Surrogate-model predictions

Formula, Functional, Remark, Work of separation [J/m²]
film of Bi2TeO6(010) (Cmce) on Mg2Si(111) (Fm-3m), ML-estimated r2SCAN+rVV10, -, 1.84
film of TaNi3(010) (Pmmn) on ZrB12(111) (Fm-3m), ML-estimated r2SCAN+rVV10, -, 5.49
film of Ca2GeO4(010) (Pnma) on BeSe(110) (F-43m), ML-estimated r2SCAN+rVV10, -, 1.59
film of Hf(0001) (P63/mmc) on Ag(111) (Fm-3m), ML-estimated r2SCAN+rVV10, -, 2.97
Cmc21 Ca3Ti2O7(110) on Pnna BiNbO4(010), ML-estimated r2SCAN+rVV10, -, 0.77
film of AlTi4N3(0001) (P63/mmc) on NdB6(111) (Pm-3m), ML-estimated r2SCAN+rVV10, -, 3.96
film of PtSi(011) (Pnma) on Ir(100) (Fm-3m), ML-estimated r2SCAN+rVV10, -, 4.39
film of W2C(101) (Pbcn) on W(111) (Pm-3n), ML-estimated r2SCAN+rVV10, -, 6.39
film of Ba2ZnSb2(010) (Ibam) on SiO2(001) (I-42d), ML-estimated r2SCAN+rVV10, -, 2.08
P21/m HfSe3(001) on R-3 ZnPdF6(0001), ML-estimated r2SCAN+rVV10, -, 0.36
film of TaRu(111) (P4/mmm) on CaF2(111) (Fm-3m), ML-estimated r2SCAN+rVV10, this method failed a lab check: work of separation, 0.95
Pm-3m TiRe(100) on I4/mmm NbGa3(101), ML-estimated r2SCAN+rVV10, -, 4.88
Ni(001) on BaO(110) (rock salt structure), ML-estimated r2SCAN+rVV10, this method failed a lab check: a work of adhesion's change between two substrates, 1.44
film of Ti(10-11) (P63/mmc) on Na2O(110) (Fm-3m), ML-estimated r2SCAN+rVV10, this method failed a lab check: work of separation, 2.13
film of BaSnF6(01-12) (R-3) on CaZnF4(001) (I41/a), ML-estimated r2SCAN+rVV10, -, 0.78
film of MgPd(100) (Pm-3m) on ZnTe(100) (F-43m), ML-estimated r2SCAN+rVV10, this method failed a lab check: work of separation, 1.47